These calculated values have been blurred a little, so none is exact

With approximate HSE06, we obtain for a nearest-neighbor S_O–Ba_Hf pair in monoclinic HfO2 (P21/c) a binding energy Eb for Ba_Hf[2−] + S_O[0] → (Ba_Hf–S_O)[2−] (energy cost of separating the pair) of 0.74 eV.